Estimates only: a machine-learned model predicted what each named method would give, and no value below is a calculation or measurement. Some random noise has been added.

We report the ML-predicted r2SCAN best-site segregation energy for the B_i defect where amorphous Sc0.8Y0.2O1.5 meets Si(001) (remark: an idealized interface; a learned potential made the glass) as -0.81 eV.
When In at a site normally held by Si paired with Sn on the Si sublattice at nearest-neighbour distance in Si is treated with ML-predicted HSE06, the defect-pair binding energy (all species neutral, positive for attraction) is about -0.2 eV.
ML-predicted r2SCAN interfacial segregation energy for the Zn interstitial at an interface site in the amorphous Al2O3/Si(001) stack (remark: an idealized interface; a learned potential made the glass): -0.7 eV.
We report the ML-predicted HSE06 neutral binding energy (referenced to the two isolated neutral defects, positive if pairing is favoured) for cubic BN with the Li_B substitutional defect sitting right next to a single Ti atom replacing B as 4.27 eV.
The entry for the 1NN complex of substitutional As on the La site with a single vanadium atom replacing La in rhombohedral LaAlO3 records the ML-predicted HSE06 binding energy (cost of moving the two defects far apart, all species neutral) as 1.3 eV.
For a complex of Sc at a site normally held by Si and a vacant O site at nearest-neighbour separation in orthorhombic Si2N2O (remark: all defects neutral), the ML-predicted HSE06 pair binding energy is about 3.28 eV.
Estimated dopant segregation energy (best interface site relative to the semiconductor interior, negative if the interface is preferred) for an interstitial Co atom at the HfGe/Si(111) interface (remark: an idealized interface) (ML-predicted r2SCAN): about -2.7 eV.
